crystal & space group & functional & vibrational free energy at 200 K [meV per atom] \\
\hline
ZnMn₂MgO₄ & P1̄ & ML-r2SCAN+U & 48 \\
gadolinium digermanate & Fd3̄m & ML-r2SCAN meta-GGA & 59 \\
SrDyAs₄ & Pm & ML-r2SCAN+rVV10 & -4 \\
VCrMnS₄ & Cm & ML-r2SCAN meta-GGA & 28 \\
Ca₈P₅Se & I4̄ & ML-r2SCAN meta-GGA & 13 \\
AgSb₂O₁₂ & P1̄ & ML-r2SCAN+rVV10 & 61 \\
LiGaSi & F-43m & ML-r2SCAN meta-GGA & 34 \\
Ca₈Cu₂BRh₂ & Cm & ML-r2SCAN meta-GGA & 0 \\
InGaSbN & R3m & ML-r2SCAN+rVV10 & 17 \\
Au2(TeO3)2(TeO4) & Cmc21 & ML-r2SCAN+rVV10 & 53 \\
chromium(III) molybdate & Pbcn & ML-r2SCAN+U & 65 \\
Sr₂CdSe₃O₉ & P1̄ & ML-r2SCAN+U & 42 \\